H12MgN6Sr2(0001) surface (R-3)
functional: ML-DFT-r2SCAN
ionisation energy: 4.26 eV

CdGeMgS4(100) surface (I-4)
functional: ML-r²SCAN+rVV10
ionisation energy: 6.58 eV

MgS3Zn2(100) surface (Cmc2_1)
functional: ML-DFT-r2SCAN
ionisation energy: 6.77 eV

silver indium sulfide(11-20) surface (P6_3mc)
functional: ML-r²SCAN+rVV10
ionisation energy: 5.84 eV